# Predictions of a model fitted to DFT (not calculations)

With ML-r2SCAN, we obtain for the (113) surface of monoclinic potassium vanadium oxide (K$_2$V$_8$O$_{21}$) (space group C2/m) an ionisation energy of 7.40 eV.
With ML-r²SCAN+rVV10, we obtain for the (01-12) surface of BSiCN (space group P3m1) an ionisation energy of 5.55 eV.
Calculations on a (110)-oriented monoclinic Cs$_2$WO$_2$F$_4$ surface (space group C2/c) with ML-r2SCAN yield an ionisation energy of 6.18 eV.
Calculations on a (010)-oriented monoclinic C$_{13}$H$_{16}$N$_4$O$_5$ surface (space group Cc) with ML-r²SCAN+rVV10 yield an ionisation energy of 5.37 eV.
With ML-r²SCAN+rVV10, we obtain for the (010) surface of ZnIn2Se4 (space group Ccc2) an ionisation energy of 6.01 eV.
Calculations on a (3$\bar{2}$$\bar{1}$2)-oriented rhombohedral Ba$_6$HoGa(BO$_3$)$_6$ surface (space group R$\bar{3}$) with ML-r2SCAN (remark: 4f levels left out) yield an ionisation energy of 4.98 eV.
With ML-r²SCAN+rVV10, we obtain for the (21$\bar{1}$) surface of triclinic rubidium lithium hafnium telluride (RbLiHfTe$_3$) (space group P$\bar{1}$) an ionisation energy of 4.59 eV.
With ML-r2SCAN, we obtain for a (110)-oriented tetragonal Y$_2$GeO$_4$ surface (space group I4$_1$/amd) an ionisation energy of 4.80 eV.
With ML-r²SCAN+rVV10, we obtain for the (001) surface of RbSiSe3 (space group P21) an ionisation energy of 4.61 eV.
With ML-r²SCAN+rVV10, we obtain for the (10-1) surface of NaMgSbTe3 (space group P21/m) an ionisation energy of 4.45 eV.
With ML-r²SCAN+rVV10, we obtain for the (110) surface of Sr4SnSe5 (space group I4) an ionisation energy of 4.65 eV.
With ML-r²SCAN+U, we obtain for the (212) surface of tetragonal KFeF$_4$ (potassium tetrafluoroferrate(III)) (space group P4/mmm) an ionisation energy of 7.78 eV.
With ML-r²SCAN+rVV10, we obtain for the (01-15) surface of Ca3Ta2O8 (space group R-3m) an ionisation energy of 6.64 eV.
Calculations on a (001)-oriented orthorhombic Ga$_2$SiO$_5$ surface (space group Pnnm) with ML-r²SCAN+rVV10 yield an ionisation energy of 7.89 eV.
With ML-r2SCAN, we obtain for the (041) surface of monoclinic beryllium zinc mercury sulfide (BeZn$_4$HgS$_6$) (space group C2) an ionisation energy of 6.32 eV.
With ML-r²SCAN+U, we obtain for the (0001) surface of Ba3Mn2ZrO9 (space group P63/mmc) an ionisation energy of 4.41 eV.